Estimates from a network trained on simulations for known or invented materials:

Crystal	Functional	Remark	Result
In0.875Al0.125P0.3125Sb0.6875/AlSb on InP(110)	ML-HSE06 + spin-orbit coupling	this method failed a lab check	VBO (In0.875Al0.125P0.3125Sb0.6875 − AlSb) 0.30 eV
AlGaAs (25% Al)/InGaAs (6.25% In) heterojunction, strained to In0.75Al0.25As (001)	ML-HSE06 + spin-orbit coupling	this method failed a lab check	VBO (Al0.25Ga0.75As − In0.0625Ga0.9375As) -0.12 eV
In0.875Al0.125As/In0.0625Al0.9375As on InP(001)	ML-HSE06 + spin-orbit coupling	this method failed a lab check	VBO (In0.875Al0.125As − In0.0625Al0.9375As) 0.39 eV
Si/SiGe (3.125% Ge) heterojunction, strained to Si0.875Ge0.125 (001)	ML-HSE06 + spin-orbit coupling	this method failed a lab check	VBO (Si − Si0.96875Ge0.03125) -0.02 eV
In0.8125Al0.1875As0.1875P0.8125/In0.1875Al0.8125As0.75Sb0.25 on InP(001)	ML-HSE06 + spin-orbit coupling	this method failed a lab check	VBO (In0.8125Al0.1875As0.1875P0.8125 − In0.1875Al0.8125As0.75Sb0.25) -0.32 eV
AlGaP (50% Al)/InGaP (31.25% In) heterojunction, strained to Al0.1875Ga0.8125P (001)	ML-HSE06 + spin-orbit coupling	this method failed a lab check	VBO (Al0.5Ga0.5P − In0.3125Ga0.6875P) -0.45 eV
Al0.875Ga0.125As0.625P0.375/AlP heterojunction, strained to Al0.5625Ga0.4375As (001)	ML-HSE06 + spin-orbit coupling	this method failed a lab check	VBO (Al0.875Ga0.125As0.625P0.375 − AlP) 0.29 eV
InGaAs (43.75% In)/In0.25Al0.75As0.1875Sb0.8125 heterojunction, strained to InP (110)	ML-HSE06 + spin-orbit coupling	this method failed a lab check	VBO (In0.4375Ga0.5625As − In0.25Al0.75As0.1875Sb0.8125) -0.52 eV